Surrogate-model predictions

At the surrogate r²SCAN+rVV10 level, PdAs2 (100) [Pa-3] with a Rh2P (100) [Fm-3m] overlayer shows an interface separation energy of 3.42 J m-2. At the surrogate r²SCAN+rVV10 level, AlInAs2 (100) [P-4m2] [zincblende (110)] with a PbSe (110) [Fm-3m] overlayer shows an interface separation energy of 1.02 J m-2. According to surrogate r²SCAN+rVV10, P-6m2 TaN(10-10) on I-4 ZnGa2Te4(100) (remark: this method failed a lab check: work of separation) has an interface separation energy of 0.35 J m-2. According to surrogate r²SCAN+rVV10, LaBr3 (11-20) [P6_3/m] with a Ca3PN (110) [Pm-3m] overlayer has an interface separation energy of 0.61 J m-2.